formula  space group  method  result
Pt₃Se₂  R32  ML-r2SCAN+rVV10  enthalpy of formation -0.2 eV per atom
LaTi₂F₁₁  Ibam  ML-HSE06  estimated VBM–CBM gap 6.3 eV